Surrogate-model predictions for real and hypothetical materials:

At the ML model of a dielectric-dependent hybrid with spin–orbit coupling level, BaHf0.5Sn0.5O3/SrHfO3 on CaZr0.75Hf0.25O3(001) (remark: this method failed a lab check) shows a CBO (SrHfO3 relative to BaHf0.5Sn0.5O3) of -0.27 eV.
At the ML model of a dielectric-dependent hybrid with spin–orbit coupling level, β-In0.5Ga1.5O3/β-Ga2O3 on β-Al0.5In0.25Ga1.25O3(−201) (remark: this method failed a lab check) shows a CBO (β-Ga2O3 relative to β-In0.5Ga1.5O3) of 0.11 eV.
According to an ML model of a dielectric-dependent hybrid with spin–orbit coupling, β-Al1.25In0.25Ga0.5O3/β-Al1.5In0.25Ga0.25O3 on β-Ga2O3(001) (remark: this method failed a lab check) has a CBO (β-Al1.5In0.25Ga0.25O3 relative to β-Al1.25In0.25Ga0.5O3) of 0.21 eV.
According to an ML model of a dielectric-dependent hybrid with spin–orbit coupling, β-Al0.75Ga1.25O3/β-Al1.5Ga0.5O3 grown on β-Ga2O3(001) (remark: this method failed a lab check) has a CBO (β-Al1.5Ga0.5O3 relative to β-Al0.75Ga1.25O3) of 0.64 eV.
At the ML model of a dielectric-dependent hybrid with spin–orbit coupling level, PbHf0.25Ge0.75O3/Sr0.5Ca0.5Hf0.5Sn0.5O3 grown on Ca0.5Pb0.5Zr0.5Ge0.5O3(001) (remark: this method failed a lab check) shows a CBO (Sr0.5Ca0.5Hf0.5Sn0.5O3 relative to PbHf0.25Ge0.75O3) of 2.50 eV.
According to an ML model of a dielectric-dependent hybrid with spin–orbit coupling, SrZr0.25Ti0.75O3/PbTiO3 grown on KTa0.5Nb0.5O3(001) (remark: this method failed a lab check) has a CBO (PbTiO3 relative to SrZr0.25Ti0.75O3) of -0.16 eV.
At the ML model of a dielectric-dependent hybrid with spin–orbit coupling level, β-Al0.5Ga1.5O3/β-Al1.25Ga0.75O3 on β-Ga2O3(001) (remark: this method failed a lab check) shows a CBO (β-Al1.25Ga0.75O3 relative to β-Al0.5Ga1.5O3) of 0.72 eV.
According to an ML model of a dielectric-dependent hybrid with spin–orbit coupling, CaTi0.5Ge0.5O3/SrSnO3 on NdScO3(001) (remark: this method failed a lab check) has a CBO (SrSnO3 relative to CaTi0.5Ge0.5O3) of -0.67 eV.
At the ML model of a dielectric-dependent hybrid with spin–orbit coupling level, β-Al0.75In0.5Ga0.75O3/β-Ga2O3 grown on β-Al0.75In0.25GaO3(−201) (remark: this method failed a lab check) shows a CBO (β-Ga2O3 relative to β-Al0.75In0.5Ga0.75O3) of -0.23 eV.
According to an ML model of a dielectric-dependent hybrid with spin–orbit coupling, LaAl0.25Y0.75O3/LaScO3 on SrTiO3(001) (remark: this method failed a lab check) has a CBO (LaScO3 relative to LaAl0.25Y0.75O3) of -0.53 eV.
According to an ML model of a dielectric-dependent hybrid with spin–orbit coupling, LaAlO3/LaAl0.5Sc0.5O3 grown on LSAT(001) (remark: this method failed a lab check) has a CBO (LaAl0.5Sc0.5O3 relative to LaAlO3) of 0.81 eV.
According to an ML model of a dielectric-dependent hybrid with spin–orbit coupling, K0.5Ag0.5NbO3/NaNbO3 grown on KTaO3(001) (remark: this method failed a lab check) has a CBO (NaNbO3 relative to K0.5Ag0.5NbO3) of 0.18 eV.
According to an ML model of a dielectric-dependent hybrid with spin–orbit coupling, β-Al1.25In0.25Ga0.5O3/β-Al1.5Ga0.5O3 grown on β-Ga2O3(001) (remark: this method failed a lab check) has a CBO (β-Al1.5Ga0.5O3 relative to β-Al1.25In0.25Ga0.5O3) of 0.60 eV.
According to an ML model of a dielectric-dependent hybrid with spin–orbit coupling, PbHf0.25Sn0.75O3/LaScO3 grown on PbHf0.25Sn0.75O3(001) (remark: this method failed a lab check) has a CBO (LaScO3 relative to PbHf0.25Sn0.75O3) of 1.83 eV.
According to an ML model of a dielectric-dependent hybrid with spin–orbit coupling, LaScO3/Ba0.5Sr0.5TiO3 grown on SrTiO3(001) (remark: this method failed a lab check) has a CBO (Ba0.5Sr0.5TiO3 relative to LaScO3) of -2.75 eV.
According to an ML model of a dielectric-dependent hybrid with spin–orbit coupling, β-Ga2O3/β-Al1.5Ga0.5O3 grown on β-Al0.75In0.25GaO3(010) (remark: this method failed a lab check) has a CBO (β-Al1.5Ga0.5O3 relative to β-Ga2O3) of 1.47 eV.
According to an ML model of a dielectric-dependent hybrid with spin–orbit coupling, KTa0.75Nb0.25O3/K0.5Na0.5NbO3 on KTaO3(001) (remark: this method failed a lab check) has a CBO (K0.5Na0.5NbO3 relative to KTa0.75Nb0.25O3) of -0.34 eV.
According to an ML model of a dielectric-dependent hybrid with spin–orbit coupling, β-Al1.5In0.5O3/β-Al1.25In0.25Ga0.5O3 grown on β-Ga2O3(010) (remark: this method failed a lab check) has a CBO (β-Al1.25In0.25Ga0.5O3 relative to β-Al1.5In0.5O3) of -0.06 eV.
At the ML model of a dielectric-dependent hybrid with spin–orbit coupling level, β-Al0.75In0.5Ga0.75O3/β-Al0.25In0.25Ga1.5O3 grown on β-Al0.5Ga1.5O3(001) (remark: this method failed a lab check) shows a CBO (β-Al0.25In0.25Ga1.5O3 relative to β-Al0.75In0.5Ga0.75O3) of 0.00 eV.
At the ML model of a dielectric-dependent hybrid with spin–orbit coupling level, AgTaO3/Ba0.5Ca0.5SnO3 grown on LaScO3(001) (remark: this method failed a lab check) shows a CBO (Ba0.5Ca0.5SnO3 relative to AgTaO3) of -0.33 eV.
At the ML model of a dielectric-dependent hybrid with spin–orbit coupling level, BaSn0.5Ti0.5O3/SrZr0.75Ti0.25O3 on PrScO3(001) (remark: this method failed a lab check) shows a CBO (SrZr0.75Ti0.25O3 relative to BaSn0.5Ti0.5O3) of -0.10 eV.
According to an ML model of a dielectric-dependent hybrid with spin–orbit coupling, β-In0.25Ga1.75O3/β-Al0.75Ga1.25O3 grown on β-Al0.75Ga1.25O3(−201) (remark: this method failed a lab check) has a CBO (β-Al0.75Ga1.25O3 relative to β-In0.25Ga1.75O3) of 0.70 eV.
According to an ML model of a dielectric-dependent hybrid with spin–orbit coupling, NaSbO3/CaHf0.5Ti0.5O3 grown on SrTiO3(001) (remark: this method failed a lab check) has a CBO (CaHf0.5Ti0.5O3 relative to NaSbO3) of 2.34 eV.
According to an ML model of a dielectric-dependent hybrid with spin–orbit coupling, Ca0.5Pb0.5Zr0.5Hf0.5O3/BaTiO3 grown on KTa0.25Nb0.75O3(001) (remark: this method failed a lab check) has a CBO (BaTiO3 relative to Ca0.5Pb0.5Zr0.5Hf0.5O3) of -2.09 eV.
At the ML model of a dielectric-dependent hybrid with spin–orbit coupling level, β-Ga2O3/β-Al0.5In0.5GaO3 grown on β-Al1.5In0.5O3(001) (remark: this method failed a lab check) shows a CBO (β-Al0.5In0.5GaO3 relative to β-Ga2O3) of -0.02 eV.
At the ML model of a dielectric-dependent hybrid with spin–orbit coupling level, PbZr0.5Ti0.5O3/Sr0.5Pb0.5ZrO3 grown on LaAl0.75Ga0.25O3(001) (remark: this method failed a lab check) shows a CBO (Sr0.5Pb0.5ZrO3 relative to PbZr0.5Ti0.5O3) of 0.89 eV.
According to an ML model of a dielectric-dependent hybrid with spin–orbit coupling, PbSn0.75Ti0.25O3/PbSn0.5Ti0.5O3 grown on SrTiO3(001) (remark: this method failed a lab check) has a CBO (PbSn0.5Ti0.5O3 relative to PbSn0.75Ti0.25O3) of -0.01 eV.
According to an ML model of a dielectric-dependent hybrid with spin–orbit coupling, NaTaO3/Sr0.5Pb0.5ZrO3 on NaTaO3(001) (remark: this method failed a lab check) has a CBO (Sr0.5Pb0.5ZrO3 relative to NaTaO3) of 0.80 eV.
At the ML model of a dielectric-dependent hybrid with spin–orbit coupling level, β-Al0.25In0.25Ga1.5O3/β-AlGaO3 grown on β-AlIn0.25Ga0.75O3(010) (remark: this method failed a lab check) shows a CBO (β-AlGaO3 relative to β-Al0.25In0.25Ga1.5O3) of 1.14 eV.
According to an ML model of a dielectric-dependent hybrid with spin–orbit coupling, β-AlIn0.5Ga0.5O3/β-Al1.5In0.25Ga0.25O3 grown on β-Ga2O3(010) (remark: this method failed a lab check) has a CBO (β-Al1.5In0.25Ga0.25O3 relative to β-AlIn0.5Ga0.5O3) of 0.95 eV.
At the ML model of a dielectric-dependent hybrid with spin–orbit coupling level, KSbO3/NaTaO3 grown on Sr0.5Ca0.5TiO3(001) (remark: this method failed a lab check) shows a CBO (NaTaO3 relative to KSbO3) of 3.08 eV.
At the ML model of a dielectric-dependent hybrid with spin–orbit coupling level, SrZrO3/KTa0.5Sb0.5O3 grown on SrZr0.5Sn0.5O3(001) (remark: this method failed a lab check) shows a CBO (KTa0.5Sb0.5O3 relative to SrZrO3) of -1.32 eV.